Learned estimates of DFT results:

Within ML-r²SCAN+rVV10 shifted to the HSE06 gap, C26H22I2Cl2O4 [#2] is found to have a static electronic birefringence of 0.54.
Hf6Co22SiO36 [#166] was studied in ML-r²SCAN+U shifted to the HSE06 gap, where its static electronic birefringence equals 0.0216.
Within ML-r²SCAN+rVV10 shifted to the HSE06 gap, Cs2NiTe3 [#11] is found to have a static electronic birefringence of 0.97.
Within ML-r²SCAN shifted to the HSE06 gap, CaTiSe3 [P21/m] is found to have a static electronic birefringence of 0.49.
K6OS2 [P-3m1] was studied in ML-r²SCAN+rVV10 shifted to the HSE06 gap, where its static electronic birefringence equals 0.0152.
Within ML-r²SCAN shifted to the HSE06 gap, K3RbRe2O9 [#194] is found to have a static electronic birefringence of 0.050.
sodium tellurate dihydrate [#12] was studied in ML-r²SCAN shifted to the HSE06 gap, where its static electronic birefringence equals 0.044.
Within ML-r²SCAN+U shifted to the HSE06 gap, Pr2MnTiO6 [#5] is found to have a static electronic birefringence of 0.053.